Values estimated by a neural network for possibly hypothetical materials (not calculations):

[ML-r2SCAN] monoclinic AgSbSe3 [C2/m]: formation energy = -0.11 eV per atom
[ML-r2SCAN] SrNiPu2S4 [Cmcm]: formation energy = -1.93 eV per atom
[ML-r²SCAN+U] tetragonal K5Fe3F14 [P4/mnc]: formation energy = -2.91 eV per atom
[ML-r²SCAN+rVV10] rhombohedral SnIr2O6 [R-3m]: formation energy = -1.11 eV per atom